Machine-learning estimates, not calculations

[ML-predicted HSE06] quartz-type GeO2, nearest-neighbour pair of the Zr-on-Ge substitution and Li at an interstitial site: binding energy (positive if they attract) (Zr_Ge(0) + Li_i(+1) → Zr_Ge–Li_i(+1)) = 0.15 eV
[ML-predicted HSE06] wurtzite GaN (space group P63mc), nearest-neighbour configuration of substitutional Re on the Ga site and Y at a site normally held by Ga: fixed-charge binding energy for Re_Ga(+3) + Y_Ga(0) → Re_Ga–Y_Ga(+3) = 0.07 eV
[ML-HSE06] 2H-WSe2 (space group P63/mmc), Zr substituting for W beside substitutional Cl on the Se sublattice: fixed-charge binding energy for Cl_Se(+1) + Zr_W(-1) → Cl_Se–Zr_W(0) = 1.06 eV
[surrogate HSE06] zinc-blende GaAs, As at a site normally held by Ga and Sc on the Ga sublattice side by side: energy gain upon As_Ga(+2) + Sc_Ga(0) → As_Ga–Sc_Ga(+2) = 0.04 eV